Estimated by a model fitted to DFT

ML-estimated r²SCAN+rVV10 predicts that the SrHg(111) (Pm-3m)/Ho(0001) (P6_3/mmc) interface has an ideal work of separation (W_sep) of 1.96 J/m².

ML-estimated r²SCAN+rVV10 predicts that the Ta(111) (Im-3m)/Rb2PtCl6(111) (Fm-3m) interface (remark: this method failed a lab check: work of separation) has an ideal work of separation (W_sep) of 1.77 J/m².

ML-estimated r²SCAN+rVV10 gives R3c BiFeO3(11-20) on Pbcn AlTaO4(010) an ideal work of separation (W_sep) of 1.79 J/m².

ML-estimated r²SCAN+rVV10 predicts that the Ir(100) (Fm-3m)/Cu3Sn(001) (Pmmn) interface has an ideal work of separation (W_sep) of 4.02 J/m².

ML-estimated r²SCAN+rVV10 predicts that the Na(110)–ZnO(10−10) (wurtzite structure) interface (remark: this method failed a lab check: a work of adhesion's change between two substrates) has a separation work of 0.91 J/m².

ML-estimated r²SCAN+rVV10 gives the Be(0001)–NaTaO3(001) (orthorhombic perovskite structure) interface (remark: this method failed a lab check: a work of adhesion's change between two substrates) a separation work of 0.88 J/m².

ML-estimated r²SCAN+rVV10 gives the TaO2(100) (P4_2/mnm)/Mo5Si3(100) (I4/mcm) interface an ideal work of separation (W_sep) of 2.16 J/m².

ML-estimated r²SCAN+rVV10 gives Fd-3m Lu2Sn2O7(110) on F-43m InAs(110) an ideal work of separation (W_sep) of 0.8 J/m².